Approximate values from a learned model for possibly hypothetical materials (not first-principles results):

ML-DFT (r2SCAN) run on SnHgCu2Se4 in Pmn21, no. 31, one copper and one mercury atom with their lattice sites swapped, charge: 0 finished: E_f (close antisite pair) = 0.2 eV
ML-DFT (r2SCAN) run on Tl3Co on amorphous HfO2 (remark: a learned potential made the glass) finished: unrelaxed W_ad = 0.4 J m⁻²
ML-DFT (r2SCAN) run on a-SiO2/a-HfO2 (oxide layer: 75% Ta + 25% P) (remark: a learned potential made the glass; this method failed a lab check; the HfO2 is largely crystalline) finished: threshold voltage shift = -0.31 V
ML-r2SCAN+rVV10 run on Ti2CaO5(111) in Cmcm, no. 63 finished: surface energy = 1.0 J m⁻²